Surrogate-model predictions (not simulated directly).

We ran an ML model of a dielectric-dependent hybrid+SOC on the interface of PbGeO3 with AgTaO3 grown on NaNbO3(001) (remark: this method failed a lab check) and found that its hole barrier from PbGeO3 into AgTaO3 is 0.15 eV.
When a tellurium-on-mercury antisite defect in Ba7HgTe7 (space group #129) is calculated with ML-hybrid DFT (HSE06) (remark: further charges may be stable), the (-/0) CTL above the VBM is 1.25 eV.